{"formula": "Sr2Co2O5", "sg": "P2/c", "xc": "ML-r²SCAN+U shifted to the HSE06 gap", "static refractive index n(0)": 2.13}
{"formula": "triclinic Si16H17N3O4", "sg": "P-1, triclinic", "xc": "ML-r²SCAN+rVV10 shifted to the HSE06 gap", "static refractive index n(0)": 1.99}
{"formula": "C8H20Cl4P2Pb", "sg": "P21/c", "xc": "ML-r²SCAN+rVV10 shifted to the HSE06 gap", "static refractive index n(0)": 1.80}
{"formula": "Sr4Zn3Si2Ni9O20", "sg": "Pmn21", "xc": "ML-r²SCAN shifted to the HSE06 gap", "static refractive index n(0)": 1.94}
{"formula": "trigonal FeMoO4 (iron(II) molybdate)", "sg": "P-3m1, trigonal", "xc": "ML-r²SCAN+U shifted to the HSE06 gap", "static refractive index n(0)": 2.14}
{"formula": "monoclinic AgSbBr2F4", "sg": "C2/m, monoclinic", "xc": "ML-r²SCAN+rVV10 shifted to the HSE06 gap", "static refractive index n(0)": 1.74}
{"formula": "cubic CdAc2O4", "sg": "Fd-3m, cubic", "xc": "ML-r²SCAN shifted to the HSE06 gap", "static refractive index n(0)": 1.96}
{"formula": "orthorhombic CsMgBr3 (cesium magnesium bromide)", "sg": "Pnma, orthorhombic", "xc": "ML-r²SCAN+rVV10 shifted to the HSE06 gap", "static refractive index n(0)": 1.79}
{"formula": "SnSe", "sg": "I4/m", "xc": "ML-r²SCAN+rVV10 shifted to the HSE06 gap", "static refractive index n(0)": 3.19}
{"formula": "triclinic C8H7CeO9Mo", "sg": "P-1, triclinic", "xc": "ML-r²SCAN+rVV10 shifted to the HSE06 gap", "static refractive index n(0)": 1.80}
{"formula": "orthorhombic KYCaSe3", "sg": "Cmcm, orthorhombic", "xc": "ML-r²SCAN+rVV10 shifted to the HSE06 gap", "static refractive index n(0)": 2.24}
{"formula": "monoclinic Lu2Zr4O11", "sg": "C2/c, monoclinic", "xc": "ML-r²SCAN shifted to the HSE06 gap", "static refractive index n(0)": 2.06}
{"formula": "rhombohedral Ba2PdH4", "sg": "R3, rhombohedral", "xc": "ML-r²SCAN shifted to the HSE06 gap + SOC", "static refractive index n(0)": 2.45}
{"formula": "monoclinic Tl2AcPuS4", "sg": "P2/m, monoclinic", "xc": "ML-r²SCAN+rVV10 shifted to the HSE06 gap", "static refractive index n(0)": 2.41}
{"formula": "tetragonal Cs4TlBr5", "sg": "I4/m, tetragonal", "xc": "ML-r²SCAN+rVV10 shifted to the HSE06 gap", "static refractive index n(0)": 1.73}
{"formula": "orthorhombic Hg3O2Cl2", "sg": "Pmma, orthorhombic", "xc": "ML-r²SCAN shifted to the HSE06 gap", "static refractive index n(0)": 2.18}